Approximate values from a learned model for known or invented materials (not calculations):

| crystal | functional | remark | result |
|---|---|---|---|
| non-crystalline As-S-Se-Si (29 at.% S, 27 at.% Se and 6 at.% Si, balance As) | ML-HSE06 | a learned potential made the glass | estimated band gap excluding tail states 2.47 eV |
| non-crystalline SiLaYON (26.4 at.% Si, 9.3 at.% La, 3.1 at.% Y, 41 at.% O and 20.2 at.% N) | ML-HSE06 | a learned potential made the glass | estimated gap with tail states 4.43 eV |
| non-crystalline As-Te (22 at.% Te, balance As) | ML-r²SCAN+D3 | a learned potential made the glass | estimated band gap excluding tail states 1.13 eV |
| amorphous Sr40Mg36Ge24 oxide | ML-HSE06 | a learned potential made the glass | estimated gap with tail states 4.53 eV |
| non-crystalline Te-Ge-Si-As (20 at.% Ge, 18 at.% Si and 4 at.% As, balance Te) | ML-HSE06 | a learned potential made the glass | estimated band gap excluding tail states 1.47 eV |
| non-crystalline SiAlON (32.6 at.% Si, 4.4 at.% Al, 45.4 at.% O and 17.6 at.% N) | ML-r²SCAN | a learned potential made the glass | estimated gap with tail states 3.94 eV |
| non-crystalline As-Se-Ge (33 at.% Se and 5 at.% Ge, balance As) | ML-r²SCAN+D3 | a learned potential made the glass | estimated band gap excluding tail states 1.46 eV |
| non-crystalline SiAlYON (22.7 at.% Si, 9.2 at.% Al, 8 at.% Y, 38.5 at.% O and 21.7 at.% N) | ML-HSE06 | a learned potential made the glass | estimated gap with tail states 4.47 eV |
| non-crystalline Te-Ge-Ga-Se-Si (21 at.% Ge, 13 at.% Ga, 12 at.% Se and 9 at.% Si, balance Te) | ML-r²SCAN+D3 | a learned potential made the glass | estimated band gap excluding tail states 1.24 eV |
| non-crystalline Se-Ge-Si-Sb (32 at.% Ge, 10 at.% Si and 7 at.% Sb, balance Se) | ML-r²SCAN+D3 | a learned potential made the glass | estimated band gap excluding tail states 1.52 eV |
| non-crystalline Te-Si-Se-Ge (32 at.% Si, 23 at.% Se and 7 at.% Ge, balance Te) | ML-r²SCAN+D3 | a learned potential made the glass | estimated band gap excluding tail states 1.55 eV |
| non-crystalline Te-Si-As-Ge-S (26 at.% Si, 22 at.% As, 17 at.% Ge and 7 at.% S, balance Te) | ML-HSE06 | a learned potential made the glass | estimated band gap excluding tail states 1.61 eV |
| amorphous S37Se63 | ML-HSE06 | a learned potential made the glass | estimated band gap excluding tail states 2.56 eV |
| non-crystalline silicon lanthanum yttrium oxide (Si₀.₆₄La₀.₂₉Y₀.₀₇O₁.₈₂) | ML-HSE06 | a learned potential made the glass | estimated gap with tail states 5.82 eV |
| non-crystalline Te-As-Sb (25 at.% As and 8 at.% Sb, balance Te) | ML-HSE06 | a learned potential made the glass | estimated band gap excluding tail states 1.22 eV |
| amorphous S79Mg17Ti4 oxide | ML-r²SCAN | a learned potential made the glass | estimated gap with tail states 3.18 eV |
| non-crystalline Ge-Y-O (cation ratio Ge:Y = 86:14) | ML-r²SCAN | a learned potential made the glass | estimated gap with tail states 3.65 eV |
| amorphous Ga61Al33Sr6 oxynitride with 17% N | ML-HSE06 | a learned potential made the glass | estimated gap with tail states 3.67 eV |
| amorphous Si84La16 oxide | ML-r²SCAN | a learned potential made the glass | estimated gap with tail states 4.56 eV |
| non-crystalline YSiON (23.7 at.% Y, 14.5 at.% Si, 56.2 at.% O and 5.6 at.% N) | ML-r²SCAN | a learned potential made the glass | estimated gap with tail states 3.91 eV |
| amorphous Si71Al24Ta5 oxynitride with 20% N | ML-r²SCAN | a learned potential made the glass | estimated gap with tail states 3.40 eV |
| non-crystalline Te-Sn (44 at.% Sn, balance Te) | ML-r²SCAN+D3 | a learned potential made the glass | estimated band gap excluding tail states 1.06 eV |
| non-crystalline silicon tantalum yttrium oxide (Si₀.₅₉Ta₀.₃₅Y₀.₀₆O₂.₁₄₅) | ML-HSE06 | a learned potential made the glass | estimated gap with tail states 5.15 eV |
| non-crystalline S-Si (32 at.% Si, balance S) | ML-HSE06 | a learned potential made the glass | estimated band gap excluding tail states 3.86 eV |
| amorphous As16Si10Se74 | ML-HSE06 | a learned potential made the glass | estimated band gap excluding tail states 2.36 eV |
| non-crystalline As-Te-Ge-Se (35 at.% Te, 16 at.% Ge and 5 at.% Se, balance As) | ML-r²SCAN+D3 | a learned potential made the glass | estimated band gap excluding tail states 1.12 eV |
| amorphous 34.8Ta2O5-55.1SiO2-10.1Sc2O3 (mol%) | ML-HSE06 | a learned potential made the glass | estimated gap with tail states 4.99 eV |
| non-crystalline SiLaON (18.9 at.% Si, 18.9 at.% La, 54.8 at.% O and 7.5 at.% N) | ML-r²SCAN | a learned potential made the glass | estimated gap with tail states 3.74 eV |
| amorphous Ga20As5Se75 | ML-r²SCAN+D3 | a learned potential made the glass | estimated band gap excluding tail states 1.33 eV |
| non-crystalline germanium lanthanum aluminum oxide (Ge₀.₅₄La₀.₂₇Al₀.₁₉O₁.₇₇) | ML-HSE06 | a learned potential made the glass | estimated gap with tail states 5.03 eV |
| non-crystalline Te-As-Ge-Se (26 at.% As, 22 at.% Ge and 7 at.% Se, balance Te) | ML-HSE06 | a learned potential made the glass | estimated band gap excluding tail states 1.42 eV |
| amorphous Si89Sc11 oxynitride with 35% N | ML-r²SCAN | a learned potential made the glass | estimated gap with tail states 3.19 eV |